Surrogate-model predictions

[surrogate r2SCAN+rVV10] tetragonal ZrSiS(001) on a CsCl-type PrCd(100) substrate: ideal work of separation = 1.7 J/m²
[surrogate r2SCAN+rVV10] hexagonal TaSi2(10-10) on a cubic RbCl(110) substrate (remark: this method failed a lab check: work of separation): ideal work of separation = 1 J/m²
[surrogate r2SCAN+rVV10] cubic LaNi2(100) on a cubic ZrN(100) substrate: ideal work of separation = 2.1 J/m²
[surrogate r2SCAN+rVV10] cubic PtAl(100) on a tetragonal TiAl(101) substrate: ideal work of separation = 3.5 J/m²